CsKLiBr<sub>4</sub> [No. 63]; ML-r2SCAN+rVV10; E<sub>f</sub> -1.61 eV/atom